Task: estimate the ML-r2SCAN+rVV10 result for a (210) slab of orthorhombic TaTiP (space group Pnma).
Answer: work function φ 4.24 eV

Q: What does ML-HSE06+D3 give for InGeSe3 (space group R-3)?
A: The formation energy from the elements is -0.48 eV/atom.

Task: estimate the ML-r2SCAN+rVV10 result for the (10-10) surface of EuK3(CN)6·3H2O (space group P63/mcm).
Answer: surface energy σ 0.31 J m⁻²

Q: What does ML-DFT-r2SCAN give for trigonal LaBa2 (space group P-3m1)?
A: The intraband plasma frequency is 1.80 eV.

Q: What does ML-DFT-HSE06 give for monoclinic cesium hexachlorotungstate(IV) (space group C2/m)?
A: The predicted E_gap is 1.46 eV.

Q: What does ML-DFT-r2SCAN give for a (112) slab of tetragonal Pd2LaGe2 (space group P4/nmm)?
A: The work function φ is 3.87 eV.

Task: estimate the ML model of the study of adsorption in HSE06+D4 (starting from r2SCAN+rVV10's structures) result for the (110) surface of La4BiAg (space group F-43m).
Answer: E_ads of CO (HSE06+D4) -3.01 eV

Task: estimate the ML-DFT-r2SCAN result for tetragonal Hg2S2O7 (space group P4/mbm).
Answer: electronic part of the relative permittivity (εel) 3.22

Task: estimate the ML-DFT-r2SCAN result for neutral V_O in rhombohedral Ir4Bi3YO14 (space group R-3m) (μ_O at the O-rich limit).
Answer: defect formation enthalpy ΔHf 2.44 eV

Q: What does ML-r2SCAN with HSE06's shift give for amorphous Sn46Mg27Ge18K9 oxide (remark: a learned potential made the glass; this method failed a lab check)?
A: The predicted Tauc gap is 2.98 eV.

Q: What does ML-r2SCAN with HSE06's shift give for non-crystalline Ge50Bi37In13 (remark: a learned potential made the glass; this method failed a lab check)?
A: The predicted Tauc gap is 0.39 eV.

Q: What does an ML model of a dielectric-dependent hybrid+SOC give for La0.5Bi0.5Al0.5Lu0.5O3/KTa0.5Nb0.5O3 on PrScO3(001) (remark: this method failed a lab check)?
A: The conduction band offset of KTa0.5Nb0.5O3 with respect to La0.5Bi0.5Al0.5Lu0.5O3 is -1.33 eV.